Output of a DFT surrogate for possibly hypothetical materials

- Be4B6O12S (I-43m): ML-HSE06 estimated band gap Eg 8.88 eV